Estimated by a model fitted to DFT

When Mo<sub>3</sub>B<sub>2</sub>(201) [P4/mbm]/Ir<sub>4</sub>Si<sub>5</sub>(001) [P2<sub>1</sub>/m] is calculated with ML-estimated r2SCAN+rVV10, the work of separation W<sub>sep</sub> is 3.62 J/m2.
When ScGe<sub>2</sub>(021) [Cmcm]/ZrC(100) [Fm-3m] is calculated with ML-estimated r2SCAN+rVV10, the work of separation W<sub>sep</sub> is 2.08 J/m2.
We ran ML-estimated r2SCAN+rVV10 on ScAl<sub>3</sub>(110) [Pm-3m]/BaSnO<sub>3</sub>(100) [Pm-3m] (remark: this method failed a lab check: work of separation) and found that its work of separation W<sub>sep</sub> is 2.7 J/m2.
We ran ML-estimated r2SCAN+rVV10 on YGe(010) [Cmcm]/CoPt(101) [P4/mmm] and found that its work of separation W<sub>sep</sub> is 3.21 J/m2.
When P42/mnm CoGa3(100) on P21/m ZrTe3(001) is calculated with ML-estimated r2SCAN+rVV10, the work of separation W<sub>sep</sub> is 0.88 J/m2.
When P42/mmc PtS(110) on R-3 CaPdF6(11-20) is calculated with ML-estimated r2SCAN+rVV10, the work of separation W<sub>sep</sub> is 0.91 J/m2.
We ran ML-estimated r2SCAN+rVV10 on SrPd<sub>2</sub>(111) [Fd-3m]/GaN(0001)A [P6<sub>3</sub>mc] (remark: this method failed a lab check: work of separation) and found that its work of separation W<sub>sep</sub> is 2.61 J/m2.
We ran ML-estimated r2SCAN+rVV10 on Cu<sub>3</sub>TaS<sub>4</sub>(100) [P-43m]/SnO(001) [P4/nmm] and found that its work of separation W<sub>sep</sub> is 0.73 J/m2.
When NiAl(110) on an Y<sub>2</sub>O<sub>3</sub>(110) (bixbyite type) substrate is calculated with ML-estimated r2SCAN+rVV10 (remark: this method failed a lab check: a work of adhesion's change between two substrates), the work of separation W<sub>sep</sub> is 1.29 J/m2.
We ran ML-estimated r2SCAN+rVV10 on Fm-3m Cu(100) on P-3m1 TiTe2(0001) and found that its work of separation W<sub>sep</sub> is 1.28 J/m2.
We ran ML-estimated r2SCAN+rVV10 on RbLuSe<sub>2</sub>(0001) [R-3m]/Bi<sub>2</sub>Se<sub>3</sub>(0001) [R-3m] and found that its work of separation W<sub>sep</sub> is 0.32 J/m2.
When LaCu<sub>2</sub>(10-10) [P6/mmm]/Co<sub>2</sub>Si(101) [Pnma] is calculated with ML-estimated r2SCAN+rVV10, the work of separation W<sub>sep</sub> is 3.72 J/m2.
When TiSi<sub>2</sub>(021) [Cmcm]/TiRe(100) [Pm-3m] is calculated with ML-estimated r2SCAN+rVV10, the work of separation W<sub>sep</sub> is 5.41 J/m2.
When Cu<sub>2</sub>CdSiS<sub>4</sub>(110) [Pmn2<sub>1</sub>]/AlGaN<sub>2</sub>(110) [Pmc2<sub>1</sub>] [wurtzite (10-10)] is calculated with ML-estimated r2SCAN+rVV10, the work of separation W<sub>sep</sub> is 0.82 J/m2.
When TlF(001) [Pbcm]/Cu<sub>2</sub>ZnSiTe<sub>4</sub>(103) [I-42m] is calculated with ML-estimated r2SCAN+rVV10, the work of separation W<sub>sep</sub> is 0.34 J/m2.
When Pm-3m ErMg(100) on Fm-3m YSe(100) is calculated with ML-estimated r2SCAN+rVV10, the work of separation W<sub>sep</sub> is 1.46 J/m2.
When Pd<sub>2</sub>B(010) [Pnnm]/NdMg<sub>2</sub>(110) [Fd-3m] is calculated with ML-estimated r2SCAN+rVV10, the work of separation W<sub>sep</sub> is 2.94 J/m2.
When Ti<sub>8</sub>Se<sub>3</sub>(001) [C2/m]/AgScSe<sub>2</sub>(10-10) [P-3m1] is calculated with ML-estimated r2SCAN+rVV10 (remark: this method failed a lab check: work of separation), the work of separation W<sub>sep</sub> is 1.77 J/m2.
We ran ML-estimated r2SCAN+rVV10 on K(110) [Im-3m]/YPt<sub>2</sub>(111) [Fd-3m] and found that its work of separation W<sub>sep</sub> is 1.34 J/m2.
We ran ML-estimated r2SCAN+rVV10 on ScNi<sub>2</sub>(100) [Fd-3m]/PdCoO<sub>2</sub>(0001) [R-3m] and found that its work of separation W<sub>sep</sub> is 4.8 J/m2.
When Zr(0001) [P6<sub>3</sub>/mmc]/NdCd(111) [Pm-3m] is calculated with ML-estimated r2SCAN+rVV10, the work of separation W<sub>sep</sub> is 2.72 J/m2.
When NiSb(10-10) [P6<sub>3</sub>/mmc]/K<sub>3</sub>P(10-10) [P6<sub>3</sub>/mmc] is calculated with ML-estimated r2SCAN+rVV10 (remark: this method failed a lab check: work of separation), the work of separation W<sub>sep</sub> is 0.76 J/m2.
We ran ML-estimated r2SCAN+rVV10 on P6222 TaGe2(10-10) on P4/nmm Ta2Se(001) and found that its work of separation W<sub>sep</sub> is 1.08 J/m2.
We ran ML-estimated r2SCAN+rVV10 on Ag(001) on a LaGaO<sub>3</sub>(010) (orthorhombic perovskite type) substrate (remark: this method failed a lab check: a work of adhesion's change between two substrates) and found that its work of separation W<sub>sep</sub> is 1.49 J/m2.